Approximate values from a learned model for possibly hypothetical materials.

ML-r²SCAN with HSE06 band edges gives a Ca-on-Sn antisite defect (Ca$_\text{Sn}$) in Na$_2$CaSnS$_4$ (space group I$\bar{4}$) (at the allowed chemical potentials that minimize its formation energy) (remark: further charges may be stable) a formation energy (charge -1, Fermi level at VBM) of 4.31 eV.
ML-r²SCAN+rVV10 predicts that CaBiN (space group Pccm) has an ε$_2$ at 5 eV excluding the intraband (Drude) term of 6.57.
ML-r²SCAN+SOC predicts that C5H5BrCuN3Se2 (space group P-1) has a bandgap (r2SCAN, SOC included) of 1.27 eV.
ML-DFT (r2SCAN) gives Ti$_8$Nb$_3$N$_{10}$ (space group C2/m) a net magnetization of 0.000 Bohr magnetons per atom.
ML-DFT (r2SCAN) gives TaVFe$_2$Ir$_2$Al$_2$ (space group P$\bar{4}$m2) an ε$_2$ at 0.5 eV excluding the intraband (Drude) term of 44.9.
ML-r²SCAN+U and HSE06 gives Ni$_2$FeAl$_3$O$_8$ (space group P2$_1$) a lattice contribution to the permittivity ε$_{latt}$ of 7.0.
ML-DFT (r2SCAN) predicts that CaZnAg2Al2 (space group Pm) has an absorptive part ε$_2$ of the complex permittivity for 633 nm light of 20.2.
ML-r²SCAN shifted to the HSE06 gap gives SrGeN$_2$ (space group Cmce) a direct absorption edge (α = 10 μm⁻¹) of 4.55 eV.
ML-r²SCAN+U gives Cs$_3$Mo$_4$O$_4$(SiO$_4$)$_3$ (space group P1) (at T = 300 K) a κ$_{ph}$ with boundary scattering for 100 nm grains of 1.33 W/m·K.
ML-r²SCAN+rVV10 predicts that RaPb$_2$P$_2$ (space group R$\bar{3}$m) has a m$_e$*[001] of 0.35 m_e.
ML-r²SCAN+U gives Rh$_2$WO$_6$ (space group P4$_2$/mnm) an estimated change in the smallest direct energy gap per unit volumetric strain of 0.12 eV.
ML-DFT (r2SCAN) predicts that LaSmAl$_2$CuTc$_2$ (space group P6$_3$/mmc) has a free-carrier plasma energy without interband screening of 3.41 eV.
ML-DFT (r2SCAN) gives ZrPtZn$_2$ (space group Cmcm) an ε$_2$ at 0.5 eV excluding the intraband (Drude) term of 62.
ML-DFT (r2SCAN) gives Cs4Tl4Pt2Se3S9 (space group R3m) a CB1–CB2 separation of 0.41 eV.
ML-DFT (r2SCAN) gives Y$_4$InSn (space group P4/mmm) (remark: probably metallic, and in good metals electrons carry most of the heat) a minimum lattice thermal conductivity κ$_{min}$ of 0.516 W/m·K.
ML-DFT (r2SCAN) predicts that Y2Ni8P (space group Amm2) has a DOS at E$_F$ of 0.67 per eV per atom.
ML-r²SCAN with HSE06 band edges gives Ga on Nb's site in KNb3S8 (space group Cmcm) (in the growth that favours it most) (remark: further charges may be stable) a formation energy (charge +2, Fermi level at VBM) of 1.36 eV.
ML-r²SCAN shifted to the HSE06 gap predicts that BaTe$_3$O$_8$ (space group P4$_2$/m) has a n$_∞$ of 2.13.
ML-HSE06+SOC predicts that the junction between Al$_{0.5625}$In$_{0.4375}$As and Hg$_{0.4375}$Zn$_{0.5625}$Se$_{0.8125}$Te$_{0.1875}$ on a (110) InSb substrate has an estimated bandgap of the first layer of 0.198 eV.
ML-DFT (r2SCAN) predicts that Mg$_6$Sc$_4$Rh$_5$Au$_2$ (space group P4/mmm) has an elastic modulus of 120 GPa.
ML-r²SCAN+rVV10 predicts that C$_{17}$H$_{15}$BrO$_4$S (space group P$\bar{1}$) has an estimated minimum vertical gap between the valence and conduction bands of 3.39 eV.
ML-r²SCAN+rVV10 predicts that KSrP (space group P-62m) (at 300 K) has a thermal diffusivity α (lattice only) of 1.25 mm²/s.
ML-r²SCAN+rVV10 gives Na3Bi (space group Fm-3m) a zero-point energy of 19.7 meV/atom.
ML-DFT (r2SCAN) gives Mg3Ga2N (space group P4132) an energy of cohesion of 2.94 eV atom⁻¹.